Neural-network predictions for materials that may not exist (not calculations):

When Ir₂FeAu in Fm3̄m is calculated with ML-r2SCAN meta-GGA, the mean linear CTE at 300 K is 9 ppm/°C.